Estimates for ideal, clean interfaces

Formula  Method  Remark  Result
Pc Ag2ZnSiS4(010) on P-3m1 HfSe2(0001)  estimated r²SCAN+rVV10  -  work per unit area to separate the interface into two free surfaces 0.29 J m-2
Ta (110) bonded to NaTaO3 (010)  estimated r²SCAN+rVV10  this method failed a lab check: a work of adhesion's change between two substrates  reversible work per unit area to separate the interface into two free surfaces 1.32 J m-2
WC (11-20) on a Rb2PtCl6 (110) substrate  estimated r²SCAN+rVV10  this method failed a lab check: work of separation  work per unit area to separate the interface into two free surfaces 1.2 J m-2
Hf2Si (001) on a PrOCl (001) substrate  estimated r²SCAN+rVV10  this method failed a lab check: work of separation  work per unit area to separate the interface into two free surfaces 0.88 J m-2
VRh3 (110) on a Cu2SiS3 (010) substrate  estimated r²SCAN+rVV10  this method failed a lab check: work of separation  work per unit area to separate the interface into two free surfaces 3.07 J m-2
Hf5Al3N (10-10) on a Pt (100) substrate  estimated r²SCAN+rVV10  -  work per unit area to separate the interface into two free surfaces 6.18 J m-2
ZrRh3 (110) on a PtIn2 (111) substrate  estimated r²SCAN+rVV10  -  work per unit area to separate the interface into two free surfaces 3.25 J m-2
Ni3Sn4 (001) on a FePt (001) substrate  estimated r²SCAN+rVV10  -  work per unit area to separate the interface into two free surfaces 3.34 J m-2
ZnIn2Te4 (100) on a MgGeAs2 (001) substrate  estimated r²SCAN+rVV10  -  work per unit area to separate the interface into two free surfaces 1.07 J m-2
Ni3S2 (10-11) on a RhTe (10-11) substrate  estimated r²SCAN+rVV10  -  work per unit area to separate the interface into two free surfaces 1.49 J m-2
Fm-3m HoAs(100) on R-3m Ti8C5(01-12)  estimated r²SCAN+rVV10  -  work per unit area to separate the interface into two free surfaces 1.74 J m-2
Cu (110) on a Ta6S (001) substrate  estimated r²SCAN+rVV10  -  work per unit area to separate the interface into two free surfaces 4.34 J m-2
ZnGa2Se4 (100) on a CuCl (100) substrate  estimated r²SCAN+rVV10  -  work per unit area to separate the interface into two free surfaces 0.55 J m-2
rhombohedral CuAlO2 (01-12) on an ilmenite-type CaSnO3 (01-12) substrate  estimated r²SCAN+rVV10  -  work per unit area to separate the interface into two free surfaces 1.28 J m-2
CaGeN2 (110) on a rhombohedral InSe (0001) substrate  estimated r²SCAN+rVV10  -  work per unit area to separate the interface into two free surfaces 0.39 J m-2
NbC (100) on a RhSi (100) substrate  estimated r²SCAN+rVV10  -  work per unit area to separate the interface into two free surfaces 2.87 J m-2
NbP (103) on a cubic C (100) substrate  estimated r²SCAN+rVV10  this method failed a lab check: work of separation  work per unit area to separate the interface into two free surfaces 2.88 J m-2
Pt2Ge3 (001) on a NiSb (10-10) substrate  estimated r²SCAN+rVV10  -  work per unit area to separate the interface into two free surfaces 1.54 J m-2
P-4m2 InGaAs2(100) [zincblende (110)] on F-43m ErAuSn(110)  estimated r²SCAN+rVV10  -  work per unit area to separate the interface into two free surfaces 1.52 J m-2
ZrRu (100) on a ZrN (100) substrate  estimated r²SCAN+rVV10  -  work per unit area to separate the interface into two free surfaces 5.1 J m-2
Fe2B (101) on a Cu (100) substrate  estimated r²SCAN+rVV10  -  work per unit area to separate the interface into two free surfaces 3.36 J m-2
Ca (001) bonded to VB (101)  estimated r²SCAN+rVV10  this method has passed no lab check, and failed one on pairs that react  reversible work per unit area to separate the interface into two free surfaces 2.22 J m-2
CrB (111) on a Ta2Ni (101) substrate  estimated r²SCAN+rVV10  -  work per unit area to separate the interface into two free surfaces 5.23 J m-2
Mg (0001) bonded to Ni2Si (210)  estimated r²SCAN+rVV10  this method has passed no lab check, and failed one on pairs that react  reversible work per unit area to separate the interface into two free surfaces 2.38 J m-2